* Sr4Cd2Te2Pt3O16 (space group C2, no. 5): ML-HSE06 predicted electronic band gap 3.16 eV
* Ca2PbZrO6 (space group P21/c): ML-HSE06 predicted electronic band gap 3.82 eV